Formula & Theory & Shortest distance across [Å] \\
\hline
film of stannite-type Cu2CdSnTe4(001) on cubic SrZrO3(100) & ML-r2SCAN+rVV10 & 1.9 \\
film of trigonal MgAl2C2(0001) on tetragonal ZnAs2(001) & ML-r2SCAN+rVV10 & 2.1 \\
film of α-Al(111) on rhombohedral RbIO3(11-20) & ML-r2SCAN+rVV10 & 1.7 \\
film of cubic PbTe(100) on cubic Cu3NbS4(110), fit 2 & ML-r2SCAN+rVV10 & 2.5 \\
film of tetragonal ZnP2(001) on D03 LaMg3(110), fit 3 & ML-r2SCAN+rVV10 & 2.5 \\
film of hexagonal Hf(10-11) on tetragonal YPO4(100) & ML-r2SCAN+rVV10 & 2.2 \\
film of trigonal V6C5(10-12) on hexagonal Ru(0001) & ML-r2SCAN+rVV10 & 2.0 \\
film of orthorhombic Pd2B(101) on tetragonal SnO(001) & ML-r2SCAN+rVV10 & 2.5 \\
film of face-centered cubic Pt(100) on cubic LiBr(100) & ML-r2SCAN+rVV10 & 2.6 \\
film of rhombohedral YOF(01-12) on trigonal Pr2O3(0001), fit 2 & ML-r2SCAN+rVV10 & 2.3 \\
film of cubic YP(100) on orthorhombic MoP2(010) & ML-r2SCAN+rVV10 & 2.3 \\
film of cubic CdTe(110) on polar orthorhombic ZrO2(100) & ML-r2SCAN+rVV10 & 2.3 \\
film of α-Co2Si(100) on CaCu5-type YCo5(10-10), fit 2 & ML-r2SCAN+rVV10 & 2.2 \\
film of tetragonal Hf3Si2(110) on rhombohedral MoS2(0001) & ML-r2SCAN+rVV10 & 2.4 \\
P42/mnm TiO2(110) on C2/c ZnSiO3(100) & ML-r2SCAN+rVV10 & 1.9 \\
film of tetragonal NbPd3(112) on trirutile MgSb2O6(101) & ML-r2SCAN+rVV10 & 1.9 \\
film of tetragonal Cu2CdGeSe4(103) on scheelite ZrGeO4(103), fit 3 & ML-r2SCAN+rVV10 & 2.0 \\
film of cubic Sc2O3(110) on cubic NiAl(110) & ML-r2SCAN+rVV10 & 1.8 \\
F-43m ZnTe(110) on P-3m1 Ba5Ta4O15(0001) & ML-r2SCAN+rVV10 & 3.4 \\
film of cubic LuS(100) on rhombohedral CaCN2(01-12) & ML-r2SCAN+rVV10 & 2.4 \\
film of orthorhombic RuSb2(010) on trigonal Er2O2Se(0001) & ML-r2SCAN+rVV10 & 2.4 \\
film of hexagonal CaP(10-10) on hexagonal Pm(0001) & ML-r2SCAN+rVV10 & 2.8 \\
film of D03 LaMg3(110) on rhombohedral B6P(10-11) & ML-r2SCAN+rVV10 & 2.3 \\
film of orthorhombic Ge2ON2(110) on CrB-type TaB(111) & ML-r2SCAN+rVV10 & 1.7 \\
R-3m Ge4As2Te7(0001) on Fm-3m SrS(100) & ML-r2SCAN+rVV10 & 3.5 \\
film of tetragonal KInTe2(100) on trigonal GeO2(10-10) & ML-r2SCAN+rVV10 & 2.2 \\
film of tetragonal TiAl3(112) on hexagonal AuSn(10-10), fit 4 & ML-r2SCAN+rVV10 & 2.6 \\
film of cubic NiMnSb(100) on orthorhombic CaSnO3(001), fit 2 & ML-r2SCAN+rVV10 & 1.8 \\
film of anti-ThCr2Si2-type La2BiO2(101) on trigonal BaMg2Sb2(0001) & ML-r2SCAN+rVV10 & 2.0 \\
film of monazite-type LaVO4(001) on cubic BN(111)B & ML-r2SCAN+rVV10 & 1.4 \\
film of tetragonal ZrS(001) on orthorhombic K2Se3(010) & ML-r2SCAN+rVV10 & 2.8 \\
film of trigonal SrMg2Bi2(10-11) on cotunnite-type BaH2(011) & ML-r2SCAN+rVV10 & 1.9 \\